Output of a DFT surrogate for known or invented materials (not first-principles results):

Formula  Symmetry  Case  Functional  Formation energy of a pair of neighbouring anti-site defects [eV]
ordered MgTe0.5Se0.5  Cm  Te_Mg–Mg_Te double antisite, charge: 0  ML-r²SCAN+rVV10  5.45
Hf-Zr-Cu compound Hf2ZrCu6  P6/mmm  Hf_Zr–Zr_Hf double antisite, charge: 0  ML-DFT-r2SCAN  -0.08
Ir-Ru compound IrRu3  P-6m2  Ir_Ru–Ru_Ir double antisite, charge: 0  ML-DFT-r2SCAN  -0.08
zirconium iron hydride ZrFeH4  Pbam  H_Fe–Fe_H double antisite, charge: 0  ML-DFT-r2SCAN  2.48
neodymium bismuth oxide NdBiO4  C2/c  Bi_Nd–Nd_Bi double antisite, charge: 0  ML-DFT-r2SCAN  1.61
Co-Ca compound Co2Ca3  P-3m1  Ca_Co–Co_Ca double antisite, charge: 0  ML-DFT-r2SCAN  2.18
ScHfC2N5  C2  Sc_C–C_Sc double antisite, charge: 0  ML-DFT-r2SCAN  3.43
SiB3  Imma  B_Si–Si_B double antisite, charge: 0  ML-DFT-r2SCAN  1.09
Zn7La8C8As  Cm  Zn_C–C_Zn double antisite, charge: 0  ML-DFT-r2SCAN  1.74
Zn-In compound ZnIn2  Fm-3m  In_Zn–Zn_In double antisite, charge: 0  ML-DFT-r2SCAN  0.47
Sr-Rh-Cu compound Sr4RhCu3  Pmm2  Sr_Cu–Cu_Sr double antisite, charge: 0  ML-DFT-r2SCAN  2.12
BaSrZr2S6  Pmc21  Ba and S on each other's sites, charge: 0  ML-DFT-r2SCAN  6.02
strontium gallium antimonide Sr3GaSb3  Cmce  Ga_Sr–Sr_Ga double antisite, charge: 0  ML-r²SCAN+rVV10  3.13
As3Se4  R-3m  As_Se–Se_As double antisite, charge: 0  ML-DFT-r2SCAN  0.24
bismuth magnesium tantalum oxide BiMgTaO6  P-42_1m  Bi_Ta–Ta_Bi double antisite, charge: 0  ML-DFT-r2SCAN  -0.07
strontium zinc cobalt silicide Sr2ZnCo4Si3  Amm2  Sr_Zn–Zn_Sr double antisite, charge: 0  ML-DFT-r2SCAN  2.89
titanium copper carbide Ti4CuC2  Cmcm  Cu_Ti–Ti_Cu double antisite, charge: 0  ML-DFT-r2SCAN  2.84
Ni-Sn compound NiSn4  P3_121  Ni_Sn–Sn_Ni double antisite, charge: 0  ML-DFT-r2SCAN  1.96
ordered Sn0.8Si0.2  P-3  Si_Sn–Sn_Si double antisite, charge: 0  ML-DFT-r2SCAN  0.07
Mn-Co-Sn compound Mn3Co9Sn  P6_3/mmc  Co_Sn–Sn_Co double antisite, charge: 0  ML-DFT-r2SCAN  0.44
Ta-Al compound Ta3Al  Pm-3n  Ta_Al–Al_Ta double antisite, charge: 0  ML-DFT-r2SCAN  0.33
LaPtIn  Pnma  In and Pt on each other's sites, charge: 0  ML-DFT-r2SCAN  1.32
magnesium strontium telluride MgSrTe2  Cc  Sr_Mg–Mg_Sr double antisite, charge: 0  ML-r²SCAN+rVV10  1.34
ScMg2PN4  Pmn2_1  Sc_Mg–Mg_Sc double antisite, charge: 0  ML-DFT-r2SCAN  0.85
titanium tin osmium oxide Ti2Sn2OsO9  P6_3/mmc  Os_Sn–Sn_Os double antisite, charge: 0  ML-r²SCAN+U  1.43
ZnSc6S5  C2/m  S and Sc on each other's sites, charge: 0  ML-r²SCAN+rVV10  8.22
BaIn2Te4  P4/nbm  Ba and In on each other's sites, charge: 0  ML-r²SCAN+rVV10  2.92
TbTiVN4  P21/c  Ti and Tb on each other's sites, charge: 0  ML-DFT-r2SCAN  2.33
Fe-Ni compound Fe2Ni  I4/mcm  Ni_Fe–Fe_Ni double antisite, charge: 0  ML-DFT-r2SCAN  0.17
yttrium platinum antimonide Y6PtSb2  P-62m  Y_Pt–Pt_Y double antisite, charge: 0  ML-DFT-r2SCAN  3.10
Sc-Zr-Zn compound ScZr2Zn9  R-3m  Zn_Sc–Sc_Zn double antisite, charge: 0  ML-DFT-r2SCAN  1.58
SrCu2F8  I422  Cu and Sr on each other's sites, charge: 0  ML-DFT-r2SCAN  3.41